Machine-learning estimates for possibly hypothetical materials.

ML-r²SCAN+rVV10 with HSE06 band edges run on monolayer α-In2Se3 (octahedral In down) on a TaN(100) electrode (remark: this method failed a lab check) finished: electron barrier = -0.3 eV
ML-r²SCAN with hybrid band edges run on Ho0.7Ti0.3O1.65/GaN insulator-semiconductor interface (remark: a learned potential made the glass; this method failed a lab check; 4f levels left out) finished: electron barrier = 1.3 eV
ML-r2SCAN meta-GGA run on ErNb2 (space group P6/mmm), (10-12) surface finished: surface energy = 1.7 J/m²
ML-r2SCAN meta-GGA run on OsZnSe4 (space group Cmmm), (010) surface finished: adsorption energy of H2O by r2SCAN = -0.4 eV